Estimated by a model fitted to DFT

I4/mmm NbPd3(112) on I4/mcm CuAl2(110) / ML-estimated r2SCAN+rVV10 / work of separation: 3.75 J/m²
tetragonal GeO$_{2}$(101) covered by Ca$_{2}$SiO$_{4}$(100) / ML-estimated r2SCAN+rVV10 / work of separation: 0.55 J/m²
orthorhombic CsPbBr$_{3}$(010) covered by LaCd(110) / ML-estimated r2SCAN+rVV10 (remark: this method failed a lab check: work of separation) / work of separation: 1.29 J/m²
NdS(100) covered by YGe(111) / ML-estimated r2SCAN+rVV10 / work of separation: 1.12 J/m²
Mg$_{2}$GeO$_{4}$(110) covered by cubic CsPbBr$_{3}$(110) / ML-estimated r2SCAN+rVV10 / work of separation: 1.02 J/m²
C2/m CuAl(11-2) on I-42d ZnCN2(110) / ML-estimated r2SCAN+rVV10 (remark: this method failed a lab check: work of separation) / work of separation: 0.87 J/m²
P6/mmm SrPd5(10-10) on Pm-3m TmTl(111) / ML-estimated r2SCAN+rVV10 / work of separation: 3.73 J/m²
P6/mmm YbSi2(11-21) on P63/mmc NiSb(0001) / ML-estimated r2SCAN+rVV10 / work of separation: 3.1 J/m²
AgLaOS(001) covered by CdZnTe$_{2}$(001) [zincblende (100)] / ML-estimated r2SCAN+rVV10 / work of separation: 1.11 J/m²
Sr$_{2}$SnS$_{4}$(100) covered by La$_{2}$Zr$_{2}$O$_{7}$(110) / ML-estimated r2SCAN+rVV10 / work of separation: 0.83 J/m²
TiSi$_{2}$(010) [Fddd] covered by Tc(0001) / ML-estimated r2SCAN+rVV10 / work of separation: 4.45 J/m²
SiTe$_{2}$(0001) covered by Cr$_{2}$AlC(10$\bar{1}$0) / ML-estimated r2SCAN+rVV10 / work of separation: 1.18 J/m²
P6/mmm HfB2(0001) on P63/mmc MoTe2(0001) / ML-estimated r2SCAN+rVV10 (remark: this method failed a lab check: work of separation) / work of separation: 2.01 J/m²
BaPdS$_{2}$(110) covered by PtCoO$_{2}$(01$\bar{1}$2) / ML-estimated r2SCAN+rVV10 (remark: this method failed a lab check: work of separation) / work of separation: 1.39 J/m²
Fm-3m Al(111) on P6/mmm TiB2(10-11) / ML-estimated r2SCAN+rVV10 / work of separation: 2.6 J/m²
Ag(001) on PtCoO2(11−20) (delafossite structure) / ML-estimated r2SCAN+rVV10 (remark: this method has passed no lab check, and failed one on pairs that react) / work of separation: 1.79 J/m²
CdAs$_{2}$(100) covered by YSe(100) / ML-estimated r2SCAN+rVV10 (remark: this method failed a lab check: work of separation) / work of separation: 1.2 J/m²
Os(0001) coating on Ti-terminated PbTiO$_{3}$(100) / ML-estimated r2SCAN+rVV10 (remark: this method failed a lab check: a work of adhesion's change between two substrates) / work of separation: 2.03 J/m²
Ge(111) covered by V$_{3}$Si(100) / ML-estimated r2SCAN+rVV10 (remark: this method failed a lab check: work of separation) / work of separation: 2.94 J/m²
NiAl(110) covered by Hf$_{5}$Al$_{3}$N(10$\bar{1}$1) / ML-estimated r2SCAN+rVV10 / work of separation: 3.07 J/m²
Fd-3m PrPt2(111) on P63mc AlN(11-20) / ML-estimated r2SCAN+rVV10 (remark: this method failed a lab check: work of separation) / work of separation: 2.33 J/m²
Ga(010) coating on W-terminated WC(0001) / ML-estimated r2SCAN+rVV10 (remark: this method has passed no lab check, and failed one on pairs that react) / work of separation: 3.57 J/m²
IrO$_{2}$(100) covered by LuIr$_{2}$(111) / ML-estimated r2SCAN+rVV10 / work of separation: 5.01 J/m²
Pm-3m HoRh(100) on Pm-3m LaSn3(111) / ML-estimated r2SCAN+rVV10 / work of separation: 2.83 J/m²